Learned estimates of DFT results for possibly hypothetical materials.

With ML-r2SCAN+U, we obtain for MoInMnF₆ (P3̄1c, No. 163) (remark: without LO-TO splitting) a highest phonon wavenumber at q = 0 (without LO–TO splitting) of 491 cm⁻¹.